Estimates, from a fitted model

Columns: ML-estimated formation enthalpy [eV/atom]; ML-estimated thermal conductivity [W m⁻¹ K⁻¹]; ML-estimated bulk modulus [GPa]; ML-estimated fusion temperature [K]; ML-estimated linear thermal expansion coefficient [ppm/K]
HfNb2 = -0.05, 17, 140, 2130, 7.5
Cu0.9Mn0.1SeO3 = -0.96, 2.3, 51, 873, 15.9
BaAlSiO4F = -3.56, 3.1, 100, 1823, 10.9
tricesium phosphate = -2.45, 0.8, 32.1, 1201, 26.8
Nd3H8PbNO9 = -1.84, 1.0, 61, 988, 16.8
Cs3Er2Cl9 = -2.57, 0.75, 18.4, 1107, 30.7
Ba2HAsO5 = -2.41, 1.8, 61, 1450, 15.0
Dy0.1Sm0.9FeO3 = -2.84, 4.0, 181, 1975, 9.5
Hf3Os7 = -0.34, 12, 298, 3031, 6.3
Ir0.05Pt0.95 = 0.06, 47, 289, 1917, 8.7
Pt2VP = -0.60, 6.1, 214, 1463, 10.5
Li3Cu4P5O18 = -2.15, 3.5, 66, 1180, 10.6
Cd0.3Hg1.7N6 = 0.72, 1.6, 23.3, 486, 23.0
In5Rh4 = -0.50, 40, 140, 1495, 12.2
Li2Co = 0.04, 36, 35.6, 734, 27.5
CoSbRh = -0.29, 14, 170, 1386, 12.5